{"compound": "cubic BaS(100) grown on cubic PbTe(100)", "method": "ML-r2SCAN+rVV10 with HSE06 band edges", "ΔEv (BaS relative to PbTe) [eV]": -1.39}